compound & symmetry & case & method & remark & result \\
\hline
(112) O8Pb2ReS surface & I-4, tetragonal & - & ML-r2SCAN+rVV10 & - & surface energy 0.42 J/m2 \\
LaTe/InP(001) interface & - & - & ML-r2SCAN meta-GGA & - & interface energy -0.04 J/m² \\
B8CuO16Y2 & P2_1/c, monoclinic & single Cu ↔ Y site swap, charge: 0 & ML-r2SCAN meta-GGA & - & energy to exchange two nearby atoms 2.99 eV \\
FeIr & P4/mmm, tetragonal & single Fe ↔ Ir site swap, charge: 0 & ML-r2SCAN meta-GGA & - & energy to exchange two nearby atoms 0.63 eV \\
Ga2O3 & C2/m & S on O's site & ML-HSE06 hybrid DFT & further charges may be stable & transition level above valence band (0/-1) 4.86 eV \\
Be4S5Zn & P2_1, monoclinic & point defect P_S & ML-r2SCAN+rVV10 with HSE06 band edges & further charges may be stable & transition level above valence band (0/-1) 1.28 eV \\
Ti3Sb electrode on amorphous HfO2 & - & - & ML-r2SCAN meta-GGA & a learned potential made the glass & unrelaxed work of separation 2.29 J/m² \\
Sc0.44Si0.42La0.14O1.002N0.472 glass & - & - & ML-r2SCAN meta-GGA & a learned potential made the glass & formation energy -2.73 eV/atom \\
Ge29As23S39Te9 glass & - & - & ML-r2SCAN meta-GGA & a learned potential made the glass & static dielectric constant 12.0 \\
Tl(0001)/spinel-structured ZnAl2O4(001) & - & - & ML-r2SCAN+rVV10 with HSE06 band edges & - & electron barrier 2.06 eV \\
potassium oxopentachlororhenate(V) (K2ReOCl5) & Pnma, orthorhombic & - & ML-r2SCAN+rVV10 & - & predicted band gap 1.00 eV \\
Pca2_1 ZrO2(110)/P6_3/mmc Zr3Al3C5(0001) interface & - & - & ML-r2SCAN+rVV10 & this method failed a lab check & work of separation 2.27 J/m² \\
ScGaN2 & Pmc21 & (120) surface & ML-r2SCAN+rVV10 & - & surface energy 1.81 J/m2 \\
B16F3H16O4P & C2/m, monoclinic & - & ML-r2SCAN+rVV10 & - & predicted band gap 4.38 eV \\
F6HoPd & Fm-3m, cubic & - & ML-r2SCAN meta-GGA & - & hole mass 1.12 m_e \\
monolayer HfSe2 on Hf(0001) & - & - & ML-r2SCAN+rVV10 & - & unrelaxed work of separation 1.97 J/m² \\